Surrogate-model predictions for possibly hypothetical materials (not simulated directly):

Q: What does ML-r²SCAN give for the (211) surface plane of strontium chloride (SrCl$_{2}$) (space group Pbca)?
A: The ionisation energy is 7.23 eV.

Q: What does ML-r²SCAN give for the (100) surface plane of KCuPaS$_{4}$ (potassium copper protactinium sulfide) (space group P2$_{1}$/m)?
A: The ionisation energy is 3.95 eV.

Task: estimate the ML-r²SCAN+U result for the (111) surface of Sr4V2O9 (space group P21/m).
Answer: ionisation energy 5.38 eV

Task: estimate the ML-r²SCAN+rVV10 result for At$_{4}$CsRb$_{2}$Tl (132) (space group Pmm2).
Answer: ionisation energy 5.00 eV

Task: estimate the ML-r²SCAN result for O$_{29}$Sc$_{6}$Si$_{10}$ (131) (space group P$\bar{1}$).
Answer: ionisation energy 7.28 eV

Task: estimate the ML-r²SCAN+rVV10 result for the (010) surface plane of ScInTe$_{3}$ (scandium indium telluride) (space group Cmc2$_{1}$).
Answer: ionisation energy 5.45 eV

Task: estimate the ML-r²SCAN result for the (011) surface of Nb2P4O15 (space group P21).
Answer: ionisation energy 8.06 eV

Q: What does ML-r²SCAN give for the (21$\bar{3}$4) surface plane of In$_{3}$FeO$_{6}$ (indium iron oxide) (space group R$\bar{3}$)?
A: The ionisation energy is 5.17 eV.